Predictions of a model fitted to DFT for known or invented materials.

Q: What does ML-r2SCAN give for SiAlLiOx glass (Si:Al:Li = 63:19:18) (remark: a learned potential made the glass)?
A: The static dielectric constant is 5.13.

Q: What does ML-r2SCAN give for amorphous Si66Sn34 oxide (remark: a learned potential made the glass)?
A: The static dielectric constant is 6.28.

Task: estimate the ML-r2SCAN result for hafnium lanthanum oxide glass (La/(Hf+La) = 0.09) (remark: a learned potential made the glass).
Answer: static dielectric constant 19.7

Q: What does ML-r2SCAN give for lanthanum silicon aluminum oxide glass (Si/(La+Si+Al) = 0.08, Al/(La+Si+Al) = 0.08) (remark: a learned potential made the glass)?
A: The static dielectric constant is 23.8.

Task: estimate the ML-r2SCAN result for amorphous Si59Zr31Ga10 oxide (remark: a learned potential made the glass).
Answer: static dielectric constant 7.8

Task: estimate the ML-r2SCAN result for amorphous Zn63W27Ga10 oxide (remark: a learned potential made the glass).
Answer: static dielectric constant 12.3

Q: What does ML-r2SCAN give for Si–As–Se glass (53 at.% Si, 19 at.% As and 28 at.% Se) (remark: a learned potential made the glass)?
A: The static dielectric constant is 10.3.

Task: estimate the ML-r2SCAN result for LaAlSiOx glass (La:Al:Si = 39:31:30) (remark: a learned potential made the glass).
Answer: static dielectric constant 13.1

Task: estimate the ML-r2SCAN result for HfAlZrOx glass (Hf:Al:Zr = 64:20:16) (remark: a learned potential made the glass).
Answer: static dielectric constant 18.1

Task: estimate the ML-r2SCAN result for yttrium germanium oxide glass (Ge/(Y+Ge) = 0.12) (remark: a learned potential made the glass).
Answer: static dielectric constant 17.4

Task: estimate the ML-r2SCAN result for YNaOx glass (Y:Na = 71:29) (remark: a learned potential made the glass).
Answer: static dielectric constant 15.4

Task: estimate the ML-r2SCAN result for B-Si-O-N glass (cation ratio B:Si = 70:30, N/(N+O) = 0.47) (remark: a learned potential made the glass).
Answer: static dielectric constant 4.67

Q: What does ML-r2SCAN give for SnGeZnAlOx glass (Sn:Ge:Zn:Al = 63:19:12:6) (remark: a learned potential made the glass)?
A: The static dielectric constant is 13.3.

Q: What does ML-r2SCAN give for Zn–Sb–S glass (44 at.% Zn, 13 at.% Sb and 43 at.% S) (remark: a learned potential made the glass)?
A: The static dielectric constant is 15.2.

Task: estimate the ML-r2SCAN result for hafnium silicon titanium zirconium oxide glass (Hf0.8Si0.1Ti0.06Zr0.04O2) (remark: a learned potential made the glass).
Answer: static dielectric constant 17.7

Q: What does ML-r2SCAN give for tantalum zinc oxide glass (Zn/(Ta+Zn) = 0.06) (remark: a learned potential made the glass)?
A: The static dielectric constant is 19.3.